# Output of a DFT surrogate for real and hypothetical materials (not first-principles results)

We ran ML-DFT (r2SCAN) on Hf₂Mg₂Be₄GeS₁₁ [No. 166] and found that its shear modulus G is 42.1 GPa. When NbIr on SiGe(001) is calculated with ML-r²SCAN with HSE06 band edges (remark: this method failed a lab check), the Schottky barrier to the conduction band is 0.64 eV. We ran ML-DFT (r2SCAN) on Y₄PtMn(311) [No. 216] and found that its surface energy is 1.17 J/m^2. We ran an ML model of a dielectric-dependent hybrid + SOC on β-Al1.25Ga0.75O3/β-Al0.5Ga1.5O3 on β-Ga2O3(−201) (remark: this method failed a lab check) and found that its conduction-band edge of β-Al₀.₅Ga₁.₅O₃ above that of β-Al₁.₂₅Ga₀.₇₅O₃ is -0.70 eV. We ran ML-DFT (r2SCAN) on Mn₃Se₃S(303̄1) [No. 176] and found that its E_ads(H) from r2SCAN is 0.08 eV. We ran ML-r²SCAN+rVV10 on the (001) facet of tantalum oxytrifluoride (TaOF₃) [No. 2] (from the bulk band edges) and found that its ionisation energy is 10.17 eV. We ran ML-DFT (r2SCAN) on Sr₅As₃NF₁₆ [No. 15] and found that its hole effective mass is 15.1 m_0. When C₁₃H₁₃BrN₂O₂ [No. 4] is calculated with ML-r²SCAN+rVV10, the conduction-band effective mass is 6.8 m_0. When FeMoF5 [C2/c] is calculated with ML-DFT (r2SCAN) (remark: without LO-TO splitting), the top zone-centre optical mode is 588 cm-1. We ran ML-HSEsol on Ag₃As₅Se₄ [No. 166] and found that its formation energy is -0.06 eV per atom. We ran ML-r²SCAN+rVV10 on a cubic CoSi₂ (110)/cementite-type Cr₃C (010) stack, coincidence cell 2 (remark: this method failed a lab check) and found that its interfacial work of separation is 5.16 J/m^2. We ran an ML model of a learned potential on amorphous Al/Mg-doped SiO₂ (17 cation % Al and 5 cation % Mg) and found that its mass density is 2.27 g/cm³.